Estimates, from a fitted model

ML-estimated band gap [eV]:
BiNiY3Se7 is 0.9
CuTbEuS3 is 1.8
Cs2ZrBr0.16Cl5.84 is 4.6
Ge3MgRb2Se8 is 2.1
Ba2FeScS5 is 1.0
orthorhombic Cu2MnO3 (Pmmn) is 1.1
CrGeSe2.25S0.75 is 1.1
PInS is 1.5